Compound & Space group & Case & Theory & Remark & Result \\
\hline
Si$_{0.375}$Ge$_{0.625}$–AlP$_{0.5625}$Sb$_{0.4375}$ heterointerface grown on InAs(001) & - & - & ML-HSE06 + SOC & this method failed a lab check & CBO (AlP$_{0.5625}$Sb$_{0.4375}$ relative to Si$_{0.375}$Ge$_{0.625}$) 0.50 eV \\
Cu$_2$GaAlSe$_4$ & I$\bar{4}$2m, No. 121 & Al-site Si (SiAl), in the growth limit that most favours this defect & ML-r2SCAN with HSE06 band edges & further charges may be stable & formation energy with the Fermi level at midgap 0.62 eV \\
amorphous SiO2/HfO2 with an oxide layer of P & - & - & ML-DFT (r2SCAN) & a learned potential made the glass; this method failed a lab check; the HfO2 is largely crystalline & ΔV$_T$ -0.478 V \\
indium(II) sulfide & R3m, No. 160 & S-site Ir (IrS), in the growth limit that most favours this defect & ML-r2SCAN+rVV10 with HSE06 band edges & further charges may be stable & formation energy with the Fermi level at midgap 2.71 eV \\
Sr$_2$GaNbO$_6$ & I4/m, No. 87 & Ga-site Si (SiGa) & ML-DD-RSH-CAM & further charges may be stable & (+/0) donor level above the valence band 5.01 eV \\
ZnCrSnS4 & Imma & - & ML-DFT (r2SCAN) & - & E$_{form}$ -0.77 eV/atom \\
Mg & I4/mmm & dilute Ag solute & ML-DFT (r2SCAN) & - & solution energy relative to the elemental solute -0.12 eV \\
Sc$_2$SbTe & P$\bar{6}$m2, No. 187 & - & ML-DFT (r2SCAN) & - & electrical resistivity at 300 K 29.3 uOhm cm \\